# Neural-network predictions for known or invented materials (not simulated directly)

At the ML-r²SCAN+rVV10 level, Br₆FrGeY [Cm] shows an electron band mass of 1.41 m₀. According to ML-r2SCAN, Ag₁₅Ga₁₆S₈Se₂₄Tl [P1] has a high-frequency dielectric constant ε_∞ (r2SCAN) of 7.39. At the ML-r2SCAN level, Au₆InZn (010) [Fmmm] shows a surface energy per unit area of 0.75 J/m². According to ML-HSE06, Y36W5AsO72 [P-1] has an estimated band gap of 0.36 eV. According to ML-r2SCAN, Ir₃Pr₂Si (10-13) [P6₃/mmc] has a surface energy per unit area of 1.53 J/m². According to ML-r²SCAN+rVV10, the NbSi₂(11−21)/Cr(110) interface (remark: this method failed a lab check) has a work of separation W_sep of 4.02 J/m². According to ML-r2SCAN, the (131) surface of Hf3ZrN [Cmcm] has an E_vac − E_F of 3.66 eV. At the ML-r²SCAN with HSE06's shift level, Al₀.₄₁Hf₀.₃₅Si₀.₂₄Ox glass (remark: a learned potential made the glass; this method failed a lab check) shows an estimated band gap energy by the Tauc method of 5.95 eV.